Machine-learning estimates, not calculations

compound, symmetry, case, method, remark, result
HfO2, Pca21, complex of substitutional P on the Hf sublattice and Zr substituting for Hf, surrogate HSE06, shallow levels aren't counted, E(-1/-3) − E_VBM 5.08 eV
4H-SiC, -, Mo_C substitution next to Sr substituting for C, surrogate HSE06, shallow levels aren't counted, "+4/+3 level, VBM-referenced 0.14 eV"
bixbyite Sc2O3, -, Re_Sc-Sn_Sc complex, estimated HSE06, shallow levels aren't counted, transition level above valence band (-1/-2) 5.31 eV
wurtzite AlN, P63mc, nearest-neighbor pair of interstitial O and Mg replacing an Al atom, estimated HSE06, shallow levels aren't counted, transition level above valence band (0/-1) 1.26 eV
cubic Y2O3, Ia-3, Al on Y's site next to C on O's site, surrogate HSE06, shallow levels aren't counted, transition level above valence band (+2/+1) 3.41 eV
rutile TiO2, -, 1NN complex of a single Cu interstitial with a single C interstitial, surrogate HSE06, shallow levels aren't counted, transition level for +2/+1 relative to the VBM 2.48 eV
diamond (C), -, complex of nitrogen in place of one carbon atom and interstitial cobalt, ML-predicted HSE06, shallow levels aren't counted, (+2/+1) level measured from the valence band maximum 1.04 eV
θ-Al2O3, -, complex of an Al_O substitution and Lu substituting for Al, ML-estimated HSE06, shallow levels aren't counted, ε(+5/+3) − E_V 1.94 eV
α-quartz SiO2, -, Se_O-V_O pair, ML-estimated HSE06, shallow levels aren't counted, +2/0 ionization level above the VBM 2.69 eV
beta-Si3N4, P63/m, one B atom in place of a host Si atom as a nearest neighbour of the C-on-Si substitution, surrogate HSE06, shallow levels aren't counted, (+1/0) level measured from the valence band maximum 0.42 eV
diamond-cubic Ge, Fd-3m, O on Ge's site next to Sn on Ge's site, estimated HSE06, shallow levels aren't counted, (+1/0) level measured from the valence band maximum 0.28 eV
hexagonal La2O3, -, Hf on La's site next to Mg on La's site, estimated HSE06, shallow levels aren't counted, transition level above valence band (0/-2) 4.96 eV